Crystal, Method, Remark, EWF [eV]
crystalline Zr3WC4 electrode on ZrO2, ML-DFT-r2SCAN, a learned potential made the glass; this method failed a lab check, 4.0